Rough figures, taken from calculations and perturbed at random

Q: What does approximate HSE06 give for substitutional F on the O site paired with the Y-on-Hf substitution at nearest-neighbour distance in polar orthorhombic HfO2?
A: The binding energy (positive if they attract) (F_O(+1) + Y_Hf(-1) → F_O–Y_Hf(0)) is 0.01 eV.